Estimates for ideal, clean interfaces

* ErSb(100) on ZrS2(0001): surrogate r2SCAN+rVV10 (remark: this method failed a lab check: work of separation) ideal work of separation (W_sep) 0.6 J/m2
* TaSi2(10-10) on Si(111): surrogate r2SCAN+rVV10 (remark: this method failed a lab check: work of separation) ideal work of separation (W_sep) 3.04 J/m2
* CaI2(0001) on KErS2(0001): surrogate r2SCAN+rVV10 ideal work of separation (W_sep) 0.15 J/m2
* HfSi(110) on SrO2(001): surrogate r2SCAN+rVV10 (remark: this method failed a lab check: work of separation) ideal work of separation (W_sep) 3.25 J/m2
* P4/nmm HfSiS(001) on Pnnm CrB4(100): surrogate r2SCAN+rVV10 ideal work of separation (W_sep) 2.35 J/m2
* InN(10-10) on BaO(100): surrogate r2SCAN+rVV10 ideal work of separation (W_sep) 0.96 J/m2
* Pd4Se(100) on Cu2ZnSnS4(001): surrogate r2SCAN+rVV10 (remark: this method failed a lab check: work of separation) ideal work of separation (W_sep) 1.91 J/m2
* Fd-3m CoAl2O4(111) on P42/mnm SnO2(101): surrogate r2SCAN+rVV10 ideal work of separation (W_sep) 2.14 J/m2
* YGa2(10-11) on AgInS2(110): surrogate r2SCAN+rVV10 (remark: this method failed a lab check: work of separation) ideal work of separation (W_sep) 1.48 J/m2
* ZnTiO3(10−14) (ilmenite type)/Cu(111) interface: surrogate r2SCAN+rVV10 (remark: this method failed a lab check: a work of adhesion's change between two substrates) separation work 1.06 J/m2
* Pm-3m HfRu(100) on Pm-3m ErMg(100): surrogate r2SCAN+rVV10 ideal work of separation (W_sep) 3.76 J/m2
* Hf(10-11) on Ti3InN(100): surrogate r2SCAN+rVV10 ideal work of separation (W_sep) 4.13 J/m2